Estimates, from a fitted model

For each compound: ML-estimated band gap [eV]; ML-estimated atomic volume Ω [Å³]; ML-estimated hardness [GPa]; ML-estimated energy of formation [eV/atom]; ML-estimated Debye temperature [kelvin]
Sn2As0.08S2.92 = 1.31 24 1.4 -0.49 213
NaSnSbS4 (space group Pnnm) = 1.95 25 0.9 -0.65 213
orthorhombic K2MgS2 (space group Ibam, no. 72) = 3.97 27 0.9 -1.5 275
Ba2As1.02Dy0.98Se5 = 1.83 29 2.1 -1.7 204
PbTa2Nb2O11 = 3.17 13.3 6.6 -2.8 350
CdS0.96Se0.04 = 2.36 25 1.1 -0.78 215
Sr3V2Cu2S2O5 = 1.44 14.4 5.5 -2.3 341
In4PtI6 = 1.57 36 0.9 -0.55 122
CsCeCdS3 = 2.67 30 1.7 -1.7 192
Ba4Ge3S9I2 = 2.78 30 1.9 -1.5 201
rhombohedral BiLaTe3 (space group R-3m, no. 166) = 0.24 34 1.1 -0.9 170
Zn3Ag4Pt2F18 = 3.23 13.5 2.4 -1.8 238
TiP2H16C6I1.4Br0.6 = 2.46 12.5 1.5 -0.22 225
monoclinic Sn0.5Ge1.5OF5 (space group C2/m, no. 12) = 5.12 14.1 3.2 -2.4 265
GeSnGa2O5 = 2.97 14.1 5.8 -1.8 346
Pr1.07Sc0.93Se3 = 1.27 25 2.7 -2.1 255